K3Ba2US6 (#146) by ML-r²SCAN+rVV10 => electron effective mass m* 10.2 mₑ
Hg17H17NO (P21) by ML-r²SCAN+rVV10 => effective mass of a hole (m*_h) 1.08 mₑ
Ba2ZnB2S6 (#12), point defect V_S⁰, S-rich growth conditions by ML-r2SCAN => energy of formation 2.78 eV
Zn impurity in Au at T = 650 K by ML-r2SCAN => intergranular segregation free energy -0.19 eV
SrPt2GaGe (#129) by ML-r2SCAN => G-modulus 24.1 GPa
YNi6Ge4 (#166), Ge vacancy hopping, path: the easiest by ML-r²SCAN on a learned potential's paths => migration barrier 0.67 eV
amorphous C41Tc59 at 2.050 g/cm³ by ML-r²SCAN+rVV10 (remark: a learned potential made the glass) => Young modulus 210 GPa
RhPb2/CdSe(0001) Schottky junction by ML-r²SCAN with HSE06 band edges (remark: this method failed a lab check) => electron injection barrier -0.11 eV